Estimates, from a fitted model

For each compound: ML-estimated lattice thermal conductivity [W/(m K)]; ML-estimated highest optical phonon frequency [THz]; ML-estimated formation enthalpy [eV/at.]; ML-estimated Debye characteristic temperature [K]
TbSrMn2P3 4.0 10 -1.10 324
Sr3BSb3 1.3 20 -0.77 196
barium potassium iron antimonide Ba0.368K0.552Fe4Sb12.04 1.7 7.5 -0.16 283
Rb2MgGeTe4 0.62 8.2 -0.83 146
intermetallic BaCa2Bi2 2.0 5.2 -1.06 180
CeRuFe0.74Mn0.26Al10 2.9 13 -0.39 437
ScTeGe 5.1 7.9 -0.96 287
intermetallic ZrVRu2 10 7.1 -0.47 354
calcium lithium arsenide Ca5Li2As6 1.9 10 -1.05 308
copper lithium aluminum telluride Cu0.66Li0.34AlTe2 3.6 11 -0.57 221
NbNiSn 4.9 7.5 -0.29 322
intermetallic Zn5In4Bi5 1.5 4.8 -0.03 145
Cu0.01Bi2S2.55Te0.45 0.79 7.7 -0.29 184
Na2GePd 1.6 8.6 -0.33 222
orthorhombic Ca5Ge2Sb6 [Pbam] 1.3 7.4 -0.79 241
GeBi3GaTe7 0.46 5.1 -0.25 161